Mn5AgSn3 (P63/mcm)
functional: ML-r²SCAN
vibrational contribution to the free energy at 100 K: 20 meV/atom

ordered K0.5Rb0.5BiMo2O8 (#15)
functional: ML-r²SCAN
vibrational contribution to the free energy at 100 K: 60 meV/atom

CuSnAs2 (#122)
functional: ML-r2SCAN+rVV10
vibrational contribution to the free energy at 100 K: 21 meV/atom

Eu4Gd6C15 (#44)
functional: ML-r²SCAN
vibrational contribution to the free energy at 100 K: 69 meV/atom

AgB3N2H6S (P-1)
functional: ML-r2SCAN+rVV10
vibrational contribution to the free energy at 100 K: 191 meV/atom

BPSe4 (#23)
functional: ML-r2SCAN+rVV10
vibrational contribution to the free energy at 100 K: 40 meV/atom

SnTaS4 (#156)
functional: ML-r2SCAN+rVV10
vibrational contribution to the free energy at 100 K: 35 meV/atom

Ca2Si8NiSnO20 (#4)
functional: ML-r²SCAN
vibrational contribution to the free energy at 100 K: 91 meV/atom

InCrS2F2 (#11)
functional: ML-r2SCAN+U
vibrational contribution to the free energy at 100 K: 42 meV/atom

SrZnNi3SnO8 (#2)
functional: ML-r2SCAN+U
vibrational contribution to the free energy at 100 K: 65 meV/atom

Al6C (#166)
functional: ML-r²SCAN
vibrational contribution to the free energy at 100 K: 54 meV/atom

Ni(HSO4)2 (P-1)
functional: ML-r2SCAN+U
vibrational contribution to the free energy at 100 K: 130 meV/atom

BeZn3Te2O10 (#123)
functional: ML-r²SCAN
vibrational contribution to the free energy at 100 K: 72 meV/atom

SrPdAs (#109)
functional: ML-r²SCAN
vibrational contribution to the free energy at 100 K: 16 meV/atom

MgNb2O6 (#136)
functional: ML-r2SCAN+U
vibrational contribution to the free energy at 100 K: 69 meV/atom

Sm2CuPtO4 (P-6m2)
functional: ML-r²SCAN
vibrational contribution to the free energy at 100 K: 48 meV/atom

CsLaS2 (R-3m)
functional: ML-r2SCAN+rVV10
vibrational contribution to the free energy at 100 K: 19 meV/atom

MgRh3Ir (#221)
functional: ML-r²SCAN
vibrational contribution to the free energy at 100 K: 29 meV/atom

RbY7GaS6 (I41/amd)
functional: ML-r2SCAN+rVV10
vibrational contribution to the free energy at 100 K: 30 meV/atom

MgCd2CuTe4 (#82)
functional: ML-r2SCAN+rVV10
vibrational contribution to the free energy at 100 K: 13 meV/atom

ordered ZnTe0.8Se0.12S0.08 (#25)
functional: ML-r²SCAN
vibrational contribution to the free energy at 100 K: 18 meV/atom

Ca3Mn2GeO9 (P-3m1)
functional: ML-r2SCAN+U
vibrational contribution to the free energy at 100 K: 67 meV/atom

Rb2PO3F (#62)
functional: ML-r²SCAN
vibrational contribution to the free energy at 100 K: 60 meV/atom

LiCaVO4 (#2)
functional: ML-r²SCAN
vibrational contribution to the free energy at 100 K: 72 meV/atom

Mg3Ni2H (#227)
functional: ML-r²SCAN
vibrational contribution to the free energy at 100 K: 58 meV/atom

MgZnSnO4 (Imma)
functional: ML-r²SCAN
vibrational contribution to the free energy at 100 K: 67 meV/atom

Tl2W2O7 (P21/c)
functional: ML-r²SCAN
vibrational contribution to the free energy at 100 K: 56 meV/atom

Sr6CaSi(BO3)6 (#148)
functional: ML-r²SCAN
vibrational contribution to the free energy at 100 K: 90 meV/atom

Ni5AgBiSe2S4 (#166)
functional: ML-r2SCAN+rVV10
vibrational contribution to the free energy at 100 K: 31 meV/atom

Y4ScAlGa2O12 (#15)
functional: ML-r²SCAN
vibrational contribution to the free energy at 100 K: 66 meV/atom

CsMnBr3 (#62)
functional: ML-r2SCAN+U+rVV10
vibrational contribution to the free energy at 100 K: 8 meV/atom

ordered Zr0.5Ti0.5Pd3 (#8)
functional: ML-r²SCAN
vibrational contribution to the free energy at 100 K: 23 meV/atom